Within ML-r2SCAN+U, NbZrSbO6 (P42nm) (remark: without LO-TO splitting) is found to have a highest zone-center phonon of 793 cm-1.